amorphous Sn33Zn28In24Ga15 oxide by ML-r²SCAN+rVV10 (remark: a learned potential made the glass) → Young's modulus 113 GPa